Estimates for ideal, clean interfaces

TiRu(100) on top of BiTi₈O₇(010); ML-estimated r²SCAN+rVV10; W_sep: 3.6 J m⁻²
LaOCl(001) on top of KMgF₃(100); ML-estimated r²SCAN+rVV10; W_sep: 0.4 J m⁻²
RbErO₂(0001) on top of 6H SiC(0001)B; ML-estimated r²SCAN+rVV10; W_sep: 0.8 J m⁻²
Hf₃AlN(010) on top of SiO₂(101) [P4₁2₁2]; ML-estimated r²SCAN+rVV10 (remark: this method failed a lab check: work of separation); W_sep: 2.8 J m⁻²
NdS(100) on top of RbSmS₂(112̄0); ML-estimated r²SCAN+rVV10 (remark: this method failed a lab check: work of separation); W_sep: 0.9 J m⁻²
SiO₂(110) [I4̄2d] on top of RbCaF₃(100); ML-estimated r²SCAN+rVV10; W_sep: 1.4 J m⁻²
Gd₂BiO₂(001) on top of LaRh₂(100); ML-estimated r²SCAN+rVV10; W_sep: 2.8 J m⁻²
Cu(111) on top of PdTe(101̄1); ML-estimated r²SCAN+rVV10; W_sep: 2 J m⁻²
hexagonal NbN(101̄2) on top of Tl(0001); ML-estimated r²SCAN+rVV10; W_sep: 2.2 J m⁻²
Al(111) in contact with rutile-structured SnO₂(101); ML-estimated r²SCAN+rVV10 (remark: this method failed a lab check: a work of adhesion's change between two substrates); W_sep: 3.5 J m⁻²
Mo₃Ga(111) on top of V(110); ML-estimated r²SCAN+rVV10; W_sep: 4.9 J m⁻²
Zr₃AlN(001) on top of Ru₅Si₃(010); ML-estimated r²SCAN+rVV10; W_sep: 4.2 J m⁻²
CaNb₂O₄(100) on top of ZnSe(110); ML-estimated r²SCAN+rVV10; W_sep: 0.8 J m⁻²
Ag₃Sn(100) on top of K₂PtS₂(011); ML-estimated r²SCAN+rVV10 (remark: this method failed a lab check: work of separation); W_sep: 0.5 J m⁻²
Ta₆S(100) on top of ZnSiN₂(010); ML-estimated r²SCAN+rVV10 (remark: this method failed a lab check: work of separation); W_sep: 3.1 J m⁻²
P6222 NbSi2(0001) on Pm-3m ScAl3(111); ML-estimated r²SCAN+rVV10; W_sep: 3.3 J m⁻²